Within ML-hybrid DFT (HSE06), Ca₃GaIrO₆ [R3̄c, #167] is found to have a below-bandgap Fresnel reflectance of 0.118. SrCuF₄ [Cmc2₁, #36] was studied in ML-r²SCAN and HSE06, where its maximum piezoelectric coupling k² for the thickness mode equals 4.46 %. Within ML-r²SCAN+rVV10, Tl(VO₃)₃ [P2₁/c, #14] is found to have a predicted band-gap deformation potential dE_g/d ln V of -0.57 eV. Tm4CuC2Se [P-6m2] was studied in ML-DFT (r2SCAN), where its imaginary part of the interband dielectric function at 2 eV equals 13.1.